Estimates, from a fitted model

# ML-estimated incompressibility [GPa]; ML-estimated volume per atom [Å³]; ML-estimated formation enthalpy [eV/atom]; ML-estimated Debye temperature [K]; ML-estimated Young modulus [GPa]
La2SrAl2Se7 is 48 26.3 -1.82 240 62
Ba(ClO3)2 is 27 16.24 -0.89 230 28.4
SrSb2Ge is 40 30.8 -0.51 190 42.4
ZnGeO3 is 200 10.09 -1.94 490 176
CaZn10Fe2 is 90 15.49 -0.15 340 131
BiO is 72 17.99 -1.03 190 76
CuTa2H12 is 57 7.25 0.09 340 67
Sr3Fe2Ge3O12 is 120 13.06 -2.40 480 142
monoclinic Ca4Ga2Nb [C2/m] is 40 28.3 -0.31 260 55
CoH is 200 6.49 0.01 610 250
tetragonal TaSiO4 [I41/amd] is 230 10.48 -3.07 600 313
Si0.11Ge0.89 is 77 22.3 -0.04 380 122
ZnSiSb2 is 59 27.0 -0.06 280 83
GeSe0.9Te0.1 is 36 23.9 -0.27 220 46.5
AgMnF4 is 48 13.38 -2.22 250 41.8
NaNi2CdF7 is 79 12.09 -2.42 380 85
RuSb3 is 100 23.6 -0.23 270 144
P2Pd3O8 is 42 13.41 -1.64 300 57
Y3ClO4 is 110 16.32 -3.76 410 125
LiAl4Pb2Br17 is 11 32.6 -1.29 120 14.2
cubic Ba0.03Yb0.97 [Im-3m] is 17 41.4 -0.04 120 23.3
MgNi3 is 130 12.44 -0.16 400 156
LiAl0.93Zn0.07 [Fd-3m] is 49 15.97 -0.22 500 75
Al6Ga5Hg4O16F9 is 130 11.47 -2.57 400 147
Al1.8Ga0.2S3 is 79 18.53 -1.31 450 106
N13Si4 is 66 12.36 -0.18 670 130
TiBi2 is 77 24.1 -0.27 200 95
Zr0.04Hf0.96 is 110 22.4 -0.07 240 140
Hg4O is 33 22.1 -0.10 89 25.7
Fe0.67Zr0.3F3.33 is 28 14.09 -2.99 340 55
AsNO is 39 14.89 -0.47 340 67
As4H4N3ClO9 is 23 12.79 -0.84 280 34.0